compound & method & remark & electron barrier [eV] \\
\hline
SiO$_2$ (001) (P4$_1$2$_1$2) with a V (100) (Im-3m) overlayer & ML-r2SCAN+rVV10 with HSE06 band edges & this method failed a lab check & 2.78 \\